{"formula": "Mo(110) deposited on CoSi(001) (FeSi type)", "xc": "ML-r2SCAN+rVV10", "remark": "this method failed a lab check", "work of separation [J/m2]": 4.5}
{"formula": "RuAl(110) on Pd2Si(11−21) (Fe2P structure)", "xc": "ML-r2SCAN+rVV10", "remark": "this method failed a lab check", "work of separation [J/m2]": 3.6}
{"formula": "Os(0001) deposited on Al-terminated Ti2AlN(0001) (211 MAX type)", "xc": "ML-r2SCAN+rVV10", "remark": "this method failed a lab check", "work of separation [J/m2]": 4.8}
{"formula": "CuAu(101) deposited on NbN(110) (rock salt type)", "xc": "ML-r2SCAN+rVV10", "remark": "this method failed a lab check", "work of separation [J/m2]": 2.6}